Q: What does ML-HSE give for non-crystalline Si–Sc–Ta–O–N (22.7 at.% Si, 12.5 at.% Sc, 2.6 at.% Ta, 45.4 at.% O and 16.8 at.% N) (remark: a learned potential made the glass)?
A: The estimated E_gap (incl. tail states) is 4.2 eV.

Task: estimate the ML-r²SCAN result for non-crystalline Si–Ta–O (30.6 at.% Si, 2.3 at.% Ta and 67.1 at.% O) (remark: a learned potential made the glass).
Answer: estimated E_gap (incl. tail states) 4.8 eV